Estimates, from a fitted model

P-3 K2Ge2Pb2O7 — ML-estimated band-gap energy: 4.0 eV
Among its properties, BaCa0.4Mg1.6P2 has an ML-estimated band gap of 1.7 eV.
Sr2Ni0.31Zn0.69TeO6 (room temperature) — ML-estimated band-gap energy: 3.92 eV
entry: TiPb2O4 | ML-estimated forbidden gap | 3.30 electron-volts
The ML-estimated band gap of K2Nb2P2S11 is 2.12 eV (room temperature).
Similarly, the ML-estimated band-gap energy of Na6CdSe4 is 2.53 eV.
- La2BN3: ML-estimated band gap ~ 2.4 electron-volts
We take the ML-estimated bandgap of KDyPd6O8 (Pm-3) to be 1.26 eV.
Re: ML-estimated band gap of RbEuGeSe4
It's 1.90 electron-volts.
Just to confirm, the room-temperature ML-estimated energy gap of In0.28Ga0.72Sb is 0.33 electron volts.
Assume the ML-estimated band gap of AlAs0.9Bi0.1 is 1.9 eV.
The room-temperature ML-estimated band gap of SbCdBrO2 is 2.97 electronvolts.